Machine-learning estimates for known or invented materials

## film of MoSi2(001) [I4/mmm] on SrCuAs(10-12) [P6_3/mmc], lattice match 2
ML-r2SCAN+rVV10 results
remark: this method failed a lab check
interface separation energy: 1.82 J/m2

## film of ZrRh3(100) [Pm-3m] on Bi12GeO20(100) [I23]
ML-r2SCAN+rVV10 results
remark: this method failed a lab check
interface separation energy: 2.41 J/m2

## film of FeRh(110) [Pm-3m] on Ca4P2O(001) [I4/mmm]
ML-r2SCAN+rVV10 results
remark: this method failed a lab check
interface separation energy: 1.60 J/m2

## film of TiN(100) [Fm-3m] on Si2CN4(100) [Aea2]
ML-r2SCAN+rVV10 results
remark: this method failed a lab check
interface separation energy: 1.37 J/m2

## film of SmRh(111) [Pm-3m] on SnO2(110) [P4_2/mnm], lattice match 2
ML-r2SCAN+rVV10 results
remark: this method failed a lab check
interface separation energy: 2.83 J/m2

## C2/m AlNbO4(20-1) on I-42d ZnSnP2(110)
ML-r2SCAN+rVV10 results
remark: this method failed a lab check
interface separation energy: 0.57 J/m2

## film of GdVO4(110) [I4_1/amd] on Fe4N(111) [Pm-3m]
ML-r2SCAN+rVV10 results
remark: this method failed a lab check
interface separation energy: 1.99 J/m2

## film of Cu(100) [Fm-3m] on AlInP2(100) [P-4m2] [zincblende (110)]
ML-r2SCAN+rVV10 results
remark: this method failed a lab check
interface separation energy: 1.94 J/m2

## P63/mmc Mg(0001) on P3121 Te(10-10)
ML-r2SCAN+rVV10 results
remark: this method failed a lab check
interface separation energy: 1.10 J/m2

## film of Rh2S3(100) [Pbcn] on CuInS2(101) [I-42d], lattice match 2
ML-r2SCAN+rVV10 results
remark: this method failed a lab check
interface separation energy: 0.90 J/m2

## F-43m ZnSe(100) on R-3m NaLuS2(10-14)
ML-r2SCAN+rVV10 results
remark: this method failed a lab check
interface separation energy: 0.78 J/m2

## film of Rb3AuO(110) [Pm-3m] on MgSiAs2(100) [I-42d]
ML-r2SCAN+rVV10 results
remark: this method failed a lab check
interface separation energy: 0.71 J/m2

## I4/m Ti5Te4(110) on P42/mbc SeO2(100)
ML-r2SCAN+rVV10 results
remark: this method failed a lab check
interface separation energy: 1.40 J/m2

## film of CaWO4(001) [I4_1/a] on CrN(100) [Fm-3m]
ML-r2SCAN+rVV10 results
remark: this method failed a lab check
interface separation energy: 1.47 J/m2

## film of InGaAs2(100) [P-4m2] [zincblende (110)] on CuCl(100) [F-43m]
ML-r2SCAN+rVV10 results
remark: this method failed a lab check
interface separation energy: 0.75 J/m2

## film of Cs(100) [Im-3m] on Ta2Si(101) [I4/mcm]
ML-r2SCAN+rVV10 results
remark: this method failed a lab check
interface separation energy: 0.94 J/m2

## film of Ca2SnO4(010) [Pbam] on Ba2SnO4(001) [I4/mmm]
ML-r2SCAN+rVV10 results
remark: this method failed a lab check
interface separation energy: 1.23 J/m2

## film of MgMoN2(0001) [P6_3/mmc] on Ca4P2O(001) [I4/mmm]
ML-r2SCAN+rVV10 results
remark: this method failed a lab check
interface separation energy: 1.71 J/m2

## P21/c SrNb2O6(011) on P-3m1 ZrS2(0001)
ML-r2SCAN+rVV10 results
remark: this method failed a lab check
interface separation energy: 0.31 J/m2

## film of HfRu(110) [Pm-3m] on RbHoO2(10-14) [R-3m]
ML-r2SCAN+rVV10 results
remark: this method failed a lab check
interface separation energy: 1.27 J/m2

## film of NaCl(100) [Fm-3m] on K2Pt(111) [Fm-3m]
ML-r2SCAN+rVV10 results
remark: this method failed a lab check
interface separation energy: 0.18 J/m2

## Pnma CaTiO3(010) on Pm-3n Nb3Au(100)
ML-r2SCAN+rVV10 results
remark: this method failed a lab check
interface separation energy: 2.87 J/m2

## film of Pd(100) [Fm-3m] on MoO2(100) [P4_2/mnm]
ML-r2SCAN+rVV10 results
remark: this method failed a lab check
interface separation energy: 1.53 J/m2

## film of Pt(111) [Fm-3m] on RuGa2(111) [Fddd]
ML-r2SCAN+rVV10 results
remark: this method failed a lab check
interface separation energy: 3.75 J/m2